Properties predicted by machine learning for materials that may not exist (not calculations):

With ML-r2SCAN+rVV10, we obtain for glassy Si0.68C0.25O0.07 (2.360 g/cm3) (remark: a learned potential made the glass) a Young's modulus (Y) of 139 GPa.

With ML-r2SCAN with HSE06's shift, we obtain for glassy Zn0.66Mg0.15Nb0.13Zr0.06O1.26 (remark: a learned potential made the glass; this method failed a lab check) an estimated optical band gap E_g from the Tauc plot of 3.53 eV.

With ML-HSE06 with spin–orbit coupling, we obtain for the interface of AlAsSb (81.25% Sb) with In0.0625Al0.9375As0.375Sb0.625 on In0.125Al0.875Sb(001) (remark: this method failed a lab check) a valence band offset of the first layer with respect to the second layer of 0.01 eV.

With ML-r2SCAN+rVV10, we obtain for the (2 0 -1) Ga2Hg3Te6 surface (#5) an ionisation energy of 5.22 eV.

Calculations on Al16In16O47Se (#146) with ML-r2SCANh (remark: without LO-TO splitting) yield a maximum zone-center phonon frequency (no LO-TO splitting) of 765 cm^-1.

With ML-r²SCAN, we obtain for the amorphous SiO2/HfO2 interface modified by an oxide layer of 50 at.% Ti and 50 at.% Sn on a cation basis (remark: a learned potential made the glass; this method failed a lab check; the HfO2 is largely crystalline) a change in threshold voltage of -0.116 V.

With ML-HSE, we obtain for AgCdCs2GaS4 (#46) an estimated bandgap energy of 3.12 eV.

Calculations on AuPb2 on H-terminated diamond(001) with ML-r2SCAN with HSE06 band edges (remark: this method failed a lab check) yield a Schottky barrier height for electrons of 4.88 eV.